TlScSi4O10 (P4/ncc) by ML-r2SCAN+U => zero-point vibrational energy 91 meV per atom
Nb2V2Ge3 (P-3m1) by ML-r²SCAN => zero-point vibrational energy 37 meV per atom
Fe(GeH3)2C2O4 (C2/c) by ML-r2SCAN+U+rVV10 => zero-point vibrational energy 167 meV per atom
Sc8Ga3O15 (P1) by ML-r²SCAN => zero-point vibrational energy 66 meV per atom
Ba3Si3Ag7PSe3O12 (I222) by ML-r²SCAN => zero-point vibrational energy 57 meV per atom
CaBi2TiO7 (C2) by ML-r²SCAN => zero-point vibrational energy 58 meV per atom
TiSb2O7 (P-1) by ML-r²SCAN => zero-point vibrational energy 76 meV per atom
BiSb2Ir2 (P-31m) by ML-r²SCAN => zero-point vibrational energy 22 meV per atom
BaFe2V2O8 (I41/acd) by ML-r2SCAN+U => zero-point vibrational energy 67 meV per atom
LaB5 (Immm) by ML-r²SCAN => zero-point vibrational energy 103 meV per atom
NbW2 (P6_3/mmc) by ML-r²SCAN => zero-point vibrational energy 30 meV per atom
Ba3AlS4F (Pnma) by ML-r2SCAN+rVV10 => zero-point vibrational energy 34 meV per atom
AgBiP2S6 (P-1) by ML-r2SCAN+rVV10 => zero-point vibrational energy 44 meV per atom
BaCr2PbO5 (I4/mcm) by ML-r2SCAN+U => zero-point vibrational energy 57 meV per atom
SrCeN2 (P63/mmc) by ML-r²SCAN => zero-point vibrational energy 44 meV per atom
LiYP2O7 (P2_1) by ML-r²SCAN => zero-point vibrational energy 92 meV per atom
CaTa6In3PoSb3N6 (P-1) by ML-r²SCAN => zero-point vibrational energy 47 meV per atom
KSb(AsS4)2 (R-3) by ML-r²SCAN => zero-point vibrational energy 37 meV per atom
CsNa2PuCl6 (P222_1) by ML-r2SCAN+rVV10 => zero-point vibrational energy 24 meV per atom
CsN3 (caesium azide) (I4/mcm) by ML-r²SCAN => zero-point vibrational energy 85 meV per atom
C5H15B10IO2 (P-1) by ML-r²SCAN => zero-point vibrational energy 202 meV per atom
ordered In0.5Ga0.5O (Ima2) by ML-r²SCAN => zero-point vibrational energy 55 meV per atom
Bi2Ge2O7 (P21/c) by ML-r²SCAN => zero-point vibrational energy 63 meV per atom
HgInO2 (R-3m) by ML-r²SCAN => zero-point vibrational energy 49 meV per atom
BeB2Se2S2 (Cccm) by ML-r²SCAN => zero-point vibrational energy 71 meV per atom
Sr2CaN2 (I4/mmm) by ML-r²SCAN => zero-point vibrational energy 41 meV per atom
AuGa5 (I4/mcm) by ML-r²SCAN => zero-point vibrational energy 20 meV per atom
AgBO2 (silver metaborate) (C2/c) by ML-r²SCAN => zero-point vibrational energy 94 meV per atom
Rb2O (dirubidium oxide) (R-3m) by ML-r2SCAN+rVV10 => zero-point vibrational energy 24 meV per atom
β-calcium diformate by ML-r2SCAN+rVV10 => zero-point vibrational energy 146 meV per atom
Al3Pb9Se4S8Cl3 (Pnma) by ML-r2SCAN+rVV10 => zero-point vibrational energy 28 meV per atom
MgCdS2 (R-3m) by ML-r²SCAN => zero-point vibrational energy 34 meV per atom